| Compound | Symmetry | Case | Method | Remark | Result |
|---|---|---|---|---|---|
| ML lead iodide supported on Ti2CCl2 | - | - | ML-r2SCAN+rVV10 with HSE06 band edges | this method failed a lab check | electron barrier 0.56 eV |
| In0.5Ga0.5As/In0.8125Al0.1875As0.5P0.5 on InP(001) | - | - | ML-HSE06 + SOC | this method failed a lab check | hole barrier from the first layer into the second 0.29 eV |
| Nb3Zn7H3SO19 | P-1, #2 | - | ML-HSE06 hybrid DFT | - | predicted band gap 4.78 eV |
| SrPbO2 (strontium lead oxide) | Pmmn, #59 | - | ML-rev-vdW-DF2 | - | predicted band gap 1.26 eV |
| SiGe(110) contacted by V3Sb | - | - | ML-r2SCAN with HSE06 band edges | this method failed a lab check | electron barrier 0.62 eV |
| F-43m YNiBi(100) on Fm-3m NaBr(100) | - | - | ML-r2SCAN+rVV10 | this method failed a lab check | work of separation 0.64 J/m² |
| CdZnSi2P4 | Pc, #7 | - | ML-r2SCAN+rVV10 | - | hole mass 0.54 m_e |
| TiAu5 intermetallic | P4/mmm, #123 | - | ML-r2SCAN meta-GGA | - | shear modulus 26.7 GPa |
| CsFrSiTeS2 | Cmce, #64 | - | ML-r2SCAN+rVV10 | - | electron effective mass 1.14 m_e |
| Ga0.8125In0.1875Sb/Al0.6875Ga0.3125As0.4375Sb0.5625 interface, pseudomorphic on GaAs(001) | - | - | ML-HSE06 + SOC | this method failed a lab check | hole barrier from the first layer into the second 0.83 eV |
| V7Fe6 intermetallic | R-3m, #166 | (01-12) surface | ML-r2SCAN meta-GGA | - | work function 4.25 eV |
| Al0.0625Ga0.9375N/In0.125Al0.5Ga0.375N on AlN(0001) | - | - | ML-HSE06 + SOC | this method failed a lab check | electron barrier from the first layer into the second 0.04 eV |
| Sc2Ir12P7 | R3 | - | ML-r2SCAN meta-GGA | - | predicted band gap 0.00 eV |
| Cu3Sn4GeAs3Se11 | P21/m, #11 | (001) surface, from the bulk band edges | ML-HSE06 hybrid DFT | - | ionization potential 5.16 eV |
| Ca2AcSn | P4/mmm | - | ML-r2SCAN meta-GGA | - | plasma frequency 2.89 eV |
| Si10H6Br4O2P2 | P21, #4 | - | ML-r2SCAN+rVV10 | - | formation energy -0.45 eV/atom |
| BeZn4Ag2Ge3S12 | Cm, #8 | - | ML-r2SCAN+rVV10 | - | predicted band gap 1.89 eV |
| BeSiAsP | Cc, #9 | gold at the phosphorus position | an ML model of the study of a defect (r2SCAN, against HSE06's band edges) | further charges may be stable | defect's formation energy in mid-gap, under the growth that favours it 2.26 eV |
| Sr3MgTa2O9 | P-3m1 | O vacancy | ML-DD-RSH-CAM | further charges may be stable | transition level above valence band (+1/0) 5.17 eV |
| Fr2SnCl6 (francium tin chloride) | Fm-3m, #225 | (331) surface, from the bulk band edges | ML-HSE06 hybrid DFT | - | ionization potential 8.04 eV |
| Cs2K3RbI6 (cesium potassium rubidium iodide) | P-3m1, #164 | - | ML-HSE06 hybrid DFT | - | predicted band gap 4.81 eV |
| KVO2(NO3)2 | P212121, #19 | - | ML-r2SCAN meta-GGA | - | hole mass 18.6 m_e |
| KTlI4 | P212121 | - | ML-r2SCAN+rVV10 | - | shear modulus 4.63 GPa |
| CaSi(BO3)2 | R3m, #160 | - | ML-r2SCAN meta-GGA | - | electronic permittivity 2.95 |